Estimated by a model fitted to DFT

Task: estimate the surrogate r2SCAN+rVV10 result for vanadium (110)/TaN-terminated ε-Fe2N-type ditantalum nitride (10−11) (remark: this method has passed no lab check, and failed one on pairs that react).
Answer: work of separation W_sep 4.22 J m⁻²

Q: What does surrogate r2SCAN+rVV10 give for Pm-3m TaIr3(100) on Cmc21 K2Se3(110) (remark: this method failed a lab check: work of separation)?
A: The work of separation W_sep is 2.28 J m⁻².